Estimates, from a fitted model

Table. ML-estimated average atomic volume [Å^3].
NdYbO3 = 14.14
Sr5B3IO9 = 15.48
Rb2Sm2TiSi2Se10 = 28.0
Rb2ScCuF7 = 15.48
Sb8H3PbO4 = 20.3
VGaSn = 17.99
Li2CaTeO5 = 11.42
BH10N2Cl5O = 12.63
RbK2AuO2 = 23.3
NdTlO3 = 14.59
Mn2Al4Ge5O18 = 13.78
KCu4B3O9 = 11.43
Sr2Mg(OH)6 = 9.98
Ag5TlCS3O3 = 18.53
Tl9Pt13 = 19.09
Tb2.4Ca0.6Mn3Ga2Si = 19.94
Co8.4Fe0.6S8 = 14.22
Sr2GdC2O6F3 = 12.67
BaNbTe3 = 31.7
Mg2Cu10Sb4S13 = 19.41
Cu2P2C4I7BrO6 = 26.9
LaMnW2O8 = 13.17
Sm11H7SNCl2 = 19.81
AsTeCl3F6 = 20.3